A fitted model's guesses for real and hypothetical materials

At the ML-DFT (r2SCAN) level, YIn7N8 [Cm] shows an ω$_{max}$ of 613 cm-1. At the ML-r²SCAN+rVV10 level, TlCd5Cl11 [C2/m] shows an ω$_{max}$ of 274 cm-1. At the ML-r²SCAN+rVV10 level, Sn$_2$TiNaCsTe$_2$S$_3$ [C2/c] shows an ω$_{max}$ of 406 cm-1. At the ML-r²SCAN+rVV10 level, CsLi$_2$O$_3$H$_3$ [P1] shows an ω$_{max}$ of 3768 cm-1.